Estimated by a model fitted to DFT

At the surrogate r2SCAN meta-GGA level, V_Be-mediated W_Be diffusion in wurtzite BeO (neutral charge state) shows a migration barrier of 2.77 eV. At the ML-estimated HSE06 hybrid DFT level, interstitial Zn diffusion in monoclinic ZrO₂ (2+ charge state) shows a migration barrier of 2.11 eV. According to surrogate r2SCAN meta-GGA, Pt migration by the interstitial mechanism in CaF2 (Fm-3m) (fluorite-type, charge 0) has a migration barrier of 1.04 eV. At the ML-estimated r2SCAN meta-GGA level, Si migration by the interstitial mechanism in CdTe (F-43m) (zinc-blende, charge 0) shows a migration barrier of 0.5 eV. According to surrogate r2SCAN meta-GGA, interstitial Au diffusion in cuprite Cu₂O (1+ charge state) has a migration barrier of 0.38 eV. At the surrogate r2SCAN meta-GGA level, interstitial Pd diffusion in zinc-blende ZnTe (neutral charge state) shows a migration barrier of 0.43 eV. According to ML-r2SCAN meta-GGA, Te migration by the vacancy mechanism in HfSiO4 (I41/amd) (zircon-type, on O's site, paired with a vacancy of O, charge 0) has a migration barrier of 4.33 eV. At the estimated r2SCAN meta-GGA level, Sb migration by the interstitial mechanism in GeO2 (P42/mnm) (rutile, charge -1) shows a migration barrier of 1.11 eV. According to ML-predicted r2SCAN meta-GGA, interstitial Pt diffusion in rhombohedral YOF (neutral charge state) has a migration barrier of 1.34 eV. According to ML-predicted r2SCAN meta-GGA, interstitial Sn diffusion in bulk 2H-WSe₂ (1+ charge state) has a migration barrier of 1.38 eV. According to ML-estimated r2SCAN meta-GGA, Si migration by the vacancy mechanism in TaC (Fm-3m) (rock-salt, on C's site, paired with a vacancy of C) has a migration barrier of 4.24 eV. According to estimated r2SCAN meta-GGA, P migration by the interstitial mechanism in GaN (P63mc) (wurtzite, charge +5) has a migration barrier of 2.24 eV. According to estimated r2SCAN meta-GGA, S migration by the interstitial mechanism in MgO (Fm-3m) (rock-salt, charge -2) has a migration barrier of 1.86 eV. According to ML-estimated HSE06 hybrid DFT, interstitial vanadium diffusion in bulk 2H-MoS₂ (3+ charge state) has a migration barrier of 1.28 eV. According to surrogate HSE06 hybrid DFT, interstitial Ba diffusion in zircon-type ZrSiO₄ (2+ charge state) has a migration barrier of 0.48 eV. At the estimated r2SCAN meta-GGA level, interstitial Mn diffusion in rutile TiO₂ (2+ charge state) shows a migration barrier of 1.14 eV. According to ML-estimated r2SCAN meta-GGA, interstitial Al diffusion in monoclinic HfO₂ (1+ charge state) has a migration barrier of 2.56 eV. According to ML-predicted r2SCAN meta-GGA, V_Ga-mediated Sr_Ga diffusion in zinc-blende GaSb (2+ charge state) has a migration barrier of 1.99 eV. According to estimated HSE06 hybrid DFT, interstitial Cu diffusion in zinc-blende BN (neutral charge state) has a migration barrier of 0.57 eV. At the estimated r2SCAN meta-GGA level, interstitial Re diffusion in orthorhombic Si₂N₂O (1+ charge state) shows a migration barrier of 0.85 eV. At the ML-predicted r2SCAN meta-GGA level, V_Si-mediated Mo_Si diffusion in fluorite-type NiSi₂ shows a migration barrier of 1.87 eV. According to ML-predicted r2SCAN meta-GGA, interstitial P diffusion in wurtzite AlN (5+ charge state) has a migration barrier of 3.11 eV. According to ML-r2SCAN meta-GGA, V_C-mediated S_C diffusion in diamond-cubic C (1- charge state) has a migration barrier of 7.28 eV. According to ML-predicted r2SCAN meta-GGA, interstitial Sn diffusion in diamond-cubic Si (1+ charge state) has a migration barrier of 1.07 eV. At the ML-estimated r2SCAN meta-GGA level, Co migration by the interstitial mechanism in SiGe (F-43m) (ordered zinc-blende, charge -1) shows a migration barrier of 0.52 eV. According to ML-predicted r2SCAN meta-GGA, V_Ni-mediated Ba_Ni diffusion in orthorhombic NiSi has a migration barrier of 2.66 eV. According to ML-predicted r2SCAN meta-GGA, N migration by the vacancy mechanism in AlAs (F-43m) (zinc-blende, on As's site, paired with a vacancy of As, charge +1) has a migration barrier of 2.66 eV. At the ML-estimated r2SCAN meta-GGA level, P migration by the vacancy mechanism in Y2O3 (Ia-3) (bixbyite, on O's site, paired with a vacancy of O, charge +1) shows a migration barrier of 2.03 eV. According to ML-HSE06 hybrid DFT, Hf migration by the interstitial mechanism in YF3 (Pnma) (orthorhombic, charge +2) has a migration barrier of 1.83 eV. At the ML-estimated r2SCAN meta-GGA level, N migration by the interstitial mechanism in SiO2 (P3221) (α-quartz, charge +1) shows a migration barrier of 1.48 eV. At the ML-estimated r2SCAN meta-GGA level, interstitial Pt diffusion in zinc-blende InP (2+ charge state) shows a migration barrier of 1.08 eV. According to ML-r2SCAN meta-GGA, interstitial Pd diffusion in β-Si₃N₄ (2+ charge state) has a migration barrier of 0.39 eV.